Neither calculated nor measured, every value below is a machine-learned model's estimate of what the named method would find. Some random noise has been added.

The surrogate HSE06 data give the neutral complex binding energy for the Mn-on-Si substitution immediately neighbouring a single Ba atom replacing Si in silicon as 2.2 eV.
Surrogate r2SCAN segregation energy (final minus initial energy as the dopant leaves the semiconductor interior for the best interface site) for a single Cl interstitial at the PtZn (relaxed from COD 1522602)/Si(001) interface (remark: an idealized interface): about -3.1 eV.
For the relaxed work of adhesion for the Ag(111)/Hf-ended HfB2(0001) (aluminium diboride structure) junction incorporating 8.4 atoms of B per square nanometre (remark: this method has passed no lab check, and failed one on pairs that react), the surrogate r2SCAN+rVV10 value is 2.9 J/m2.
As for Tl(0001)/OsB2(110) (ruthenium diboride structure) with 4.5 atoms/nm² of B between film and substrate (remark: not checked against measurements), the work of adhesion (energy per area to part the interface into relaxed surfaces, leaving the impurity where the energy is lower) with surrogate r2SCAN comes out at about 1.2 J/m².
Within the surrogate r2SCAN approximation, the interfacial dopant segregation energy for an interface between Sb and SiGe(001) containing a substitutional Mg atom (remark: an idealized interface) takes the value -2.4 eV.
The surrogate HSE06 number for the interstitial detachment energy (cost of moving the added interstitial far from the cluster, all species neutral) of germanium containing Co at an interstitial site attached to a vacancy with three B on neighbouring lattice sites is about 3.1 eV.
